* ScNb6Sn5 (space group R-3m): ML-r2SCAN electron-phonon resistivity at 300 K 90 micro-ohm cm
* trigonal KTbSeS (space group P-3m1, No. 164), (10-10) surface: ML-r2SCAN (remark: 4f levels left out) valence band maximum below the vacuum level 4.72 eV
* tetragonal ruthenium niobium oxide (Ru3Nb5O16) (space group P-421m, No. 113), (100) surface: ML-PBEsol E_vac − EF 5.64 eV
* NiMoO4 (space group R-3): ML-HSEsol (remark: without LO-TO splitting) ω_max(Γ) 985 cm^-1